ML-DFT (r2SCAN) gives MgAu₃Sn₂ (#191) a mean interband ε2 from 800 to 2500 nm of 51.3.
ML-DFT (r2SCAN) gives Rh₁₃Al₂ (#2) a mean interband ε2 from 800 to 2500 nm of 96.2.
ML-DFT (r2SCAN) predicts that Sr₃Tl₂Si₉Pd₁₀Ru₃ (#6) has a mean interband ε2 from 800 to 2500 nm of 32.1.
ML-DFT (r2SCAN) gives PrCoAl₄ (#51) a mean interband ε2 from 800 to 2500 nm of 31.7.
ML-DFT (r2SCAN) predicts that Zr₂Pd₃Sb₂ (#12) has a mean interband ε2 from 800 to 2500 nm of 29.1.
ML-r²SCAN+rVV10 gives Dy₂AsS (#59) a mean interband ε2 from 800 to 2500 nm of 2.9.
ML-DFT (r2SCAN) gives Sc₆Br₂PTe₃ (#12) a mean interband ε2 from 800 to 2500 nm of 16.6.
ML-DFT (r2SCAN) gives YHg (#63) a mean interband ε2 from 800 to 2500 nm of 30.9.
ML-DFT (r2SCAN) predicts that BaCaMg₂Mn₂ (#164) has a mean interband ε2 from 800 to 2500 nm of 31.4.
ML-DFT (r2SCAN) predicts that SmPtGa (#189) has a mean interband ε2 from 800 to 2500 nm of 32.4.
ML-DFT (r2SCAN) gives BaMg₄Si₃ (#123) a mean interband ε2 from 800 to 2500 nm of 4.5.
ML-DFT (r2SCAN) gives Ca₆RhCu₂ (#14) a mean interband ε2 from 800 to 2500 nm of 37.5.
ML-DFT (r2SCAN) predicts that Nb₄SnP₅Rh (#115) has a mean interband ε2 from 800 to 2500 nm of 30.0.
ML-DFT (r2SCAN) predicts that Y₂Ir₄GeSi₃ (#115) has a mean interband ε2 from 800 to 2500 nm of 31.7.
ML-DFT (r2SCAN) gives Y₂PRh₄As₃ (#115) a mean interband ε2 from 800 to 2500 nm of 28.1.
ML-DFT (r2SCAN) gives SbLuS₂ (#166) a mean interband ε2 from 800 to 2500 nm of 1.0.